The following values are all machine-learning estimates of the named functional's results, rather than calculations or measurements. Some random noise has been added.

In the case of Cr on In's site next to interstitial vanadium in InGaZnO4 (P2/m, an ordered alloy), the binding energy of the complex (neutral pair from neutral constituents, > 0 is attractive) from ML-estimated hybrid DFT (HSE06) is 2.8 eV.
Using ML-estimated hybrid DFT (HSE06), we find that the pair binding energy (neutral pair from neutral constituents, positive means attraction) for a complex of Si-site Al and N-site Ca in sinoite (Si₂N₂O) is 2.4 eV.
The binding energy of the complex (neutral pair from neutral constituents, isolated defects minus complex) obtained with ML-estimated hybrid DFT (HSE06) for Cl on O's site next to Zr on Ti's site in rutile TiO2 (P42/mnm) is 0.68 eV.
The ML-estimated hybrid DFT (HSE06) binding energy (positive if they attract) (between neutral defects) for an O–Al defect pair (O_i–Al_i) in BN (F-43m) is 4.20 eV.
Estimated binding energy of the complex (neutral pair from neutral constituents, energy cost of separating the pair) for interstitial Ta next to interstitial Ti in zinc-blende AlAs (F-43m) (ML-estimated hybrid DFT (HSE06)): 1.3 eV.
As for a pair made of the Pt interstitial and As replacing N in zinc-blende boron nitride, the pairing energy (energy cost of separating the pair) for neutral defects with ML-estimated hybrid DFT (HSE06) comes out at 2.2 eV.
Result for the complex formed by a carbon substitutional on zinc and a nitrogen substitutional on sulfur in cubic SZn, ML-estimated hybrid DFT (HSE06) level, binding energy (positive if they attract) (between neutral defects): 5.9 eV.
The ML-estimated hybrid DFT (HSE06) value of the binding energy (positive if they attract) (between neutral defects) for the Sb-Se pair (Sb_O–Se_O) in C-type scandia is 0.0 eV.
The complex binding energy for neutral pair from neutral constituents (isolated defects minus complex) that ML-estimated hybrid DFT (HSE06) assigns to a chromium interstitial next to a tantalum interstitial in rutile SnO2 (P42/mnm, tetragonal) is -0.1 eV.
Next is the As–Br complex (As(O)–Br(O)) in rutile (titania), where ML-estimated hybrid DFT (HSE06) puts the complex binding energy (neutral defects, > 0 is attractive) at 0.92 eV.
The binding energy (positive if they attract) (between neutral defects) that ML-estimated hybrid DFT (HSE06) assigns to F on O's site next to Mn on Al's site in theta-Al2O3 (C2/m) is 1.20 eV.
ML-estimated hybrid DFT (HSE06) puts the pairing energy (isolated defects minus complex) for neutral defects for an O–Sc defect pair (O_{N}–Sc_{Si}) in β-Si3N4 at 5.5 eV.
As for Sb on Se's site next to Si on Se's site in 2H-WSe2 (P63/mmc), the binding energy E_b for neutral defects (positive = bound) with ML-estimated hybrid DFT (HSE06) comes out at 0.4 eV.
The ML-estimated hybrid DFT (HSE06) number for the binding energy (positive if they attract) (between neutral defects) of the Fe–In complex (Fe_{C}–In_{C}) in carbon (C) (No. 227) is 2.37 eV.
As for interstitial aluminum paired with titanium-site lithium in anatase O₂Ti (I4₁/amd), the binding energy E_b (neutral defects, energy cost of separating the pair) with ML-estimated hybrid DFT (HSE06) comes out at 5.45 eV.
The ML-estimated hybrid DFT (HSE06) number for the E_bind for neutral defects (isolated defects minus complex) of a defect pair of interstitial Ru and B replacing Ce (Ruᵢ–B_Ce) in fluorite CeO₂ is 2.3 eV.
